Machine-learning estimates for materials that may not exist.

When intermetallic RhAu2Bi4 (P3m1, no. 156) is calculated with ML-r2SCAN meta-GGA, the predicted Eg is 0.0 eV.
We ran ML-r²SCAN+rVV10 on C15H22O2 (P21, no. 4) and found that its predicted Eg is 4.1 eV.